Estimated by a model fitted to DFT

estimated r2SCAN+rVV10 run on Pm-3m YZn(111) on Pm-3m MgPd(111) finished: interface separation energy = 3.21 J/m²
estimated r2SCAN+rVV10 run on P4/mbm Mo3B2(201) on Pm-3m YbHg(110) finished: interface separation energy = 2.95 J/m²
estimated r2SCAN+rVV10 run on film of monoclinic Ga2Se3(010) on cubic Li2S(110) finished: interface separation energy = 0.95 J/m²
estimated r2SCAN+rVV10 run on film of orthorhombic BiF3(101) on orthorhombic YF3(101) finished: interface separation energy = 1.29 J/m²